ML estimates for possibly hypothetical materials (not simulated directly)

intermetallic Ba₄RhAgZn₂ in P-6m2 by ML-r²SCAN+rVV10 → modulus of rigidity 5.1 GPa
amorphous 24.2Al₂O₃·44.7MgO·31.1SrO by ML-r2SCAN (remark: a learned potential made the glass) → formation energy E_f -3.03 eV/atom